{"formula": "Pd₁₃Sn₅", "sg": "C2/m, monoclinic", "case": "(2 0 1̄) surface plane", "xc": "ML-DFT (r2SCAN)", "workfunction [eV]": 4.62}
{"formula": "BaAl6Te4Se10", "sg": "Pmmn", "case": "at 300 K", "xc": "ML-r2SCAN+rVV10", "lattice thermal conductivity κl in the absence of isotopic disorder [W/m·K]": 1.32}
{"formula": "In₀.₅Ga₀.₅As/Al₀.₁₂₅Ga₀.₈₇₅As₀.₈₁₂₅P₀.₁₈₇₅ interface, (110) orientation, at the in-plane lattice constant of InP", "xc": "ML-HSE06 + spin-orbit coupling", "remark": "this method failed a lab check", "conduction band offset of Al₀.₁₂₅Ga₀.₈₇₅As₀.₈₁₂₅P₀.₁₈₇₅ with respect to In₀.₅Ga₀.₅As [eV]": 0.17}
{"formula": "solid solution of mercury in silver at a temperature of 750 K", "xc": "ML-DFT (r2SCAN)", "free energy of grain boundary segregation [eV]": -0.13}
{"formula": "Al₂O₃ (alumina)", "sg": "C2/m, monoclinic", "case": "B_Al center", "xc": "ML-PBE0", "remark": "further charges may be stable", "trap level Et − Ev (0/+) [eV]": 1.24}
{"formula": "interface between Ga (010) and Sr-terminated SrZrO₃ (101)", "xc": "ML-r2SCAN+rVV10 with HSE06 band edges", "Schottky barrier height for electrons [eV]": 1.42}
{"formula": "Sr₅Si₃/ZnO (101̄0) metal-semiconductor junction", "xc": "ML-r2SCAN with HSE06 band edges", "remark": "this method failed a lab check", "Schottky barrier height for electrons [eV]": -0.18}
{"formula": "TlV₃O₆", "sg": "P1̄, triclinic", "xc": "ML-PBEsol+U", "static relative permittivity": 22.3}
{"formula": "W2Al2Pd2O9", "sg": "Pbam", "case": "at 300 K", "xc": "ML-DFT (r2SCAN)", "lattice thermal conductivity κl in the absence of isotopic disorder [W/m·K]": 13.3}
{"formula": "NbAl₅", "sg": "Cmmm, orthorhombic", "xc": "ML-DFT (r2SCAN)", "plasma frequency ωp [eV]": 4.66}
{"formula": "Tm₄GaS₂", "sg": "Cmcm, orthorhombic", "xc": "ML-DFT (r2SCAN)", "remark": "4f levels left out", "predicted VBM–CBM gap [eV]": 0.00}
{"formula": "Ta₃WPt₈", "sg": "P1, triclinic", "xc": "ML-DFT (r2SCAN)", "plasma frequency ωp [eV]": 3.06}
{"formula": "Ca₂As₂O₇ (calcium pyroarsenate)", "sg": "P2₁/c, monoclinic", "case": "(0 0 1) surface plane", "xc": "ML-DFT (r2SCAN)", "surface energy σ [J/m2]": 0.71}
{"formula": "Li₂CaO₂", "sg": "Immm, orthorhombic", "case": "(1 0 3) surface plane", "xc": "ML-r2SCAN+U", "surface energy σ [J/m2]": 0.73}
{"formula": "BaLaFeNbO₆", "sg": "I4̄, tetragonal", "xc": "ML-r2SCAN+U+rVV10 and HSE06", "optical dielectric constant": 4.77}
{"formula": "a-Ba₀.₆Hf₀.₄O₁.₄ on 4H-SiC", "xc": "ML-r2SCAN with hybrid band edges", "remark": "a learned potential made the glass; this method failed a lab check", "conduction band offset (Ba₀.₆Hf₀.₄O₁.₄ relative to 4H-SiC) [eV]": 0.16}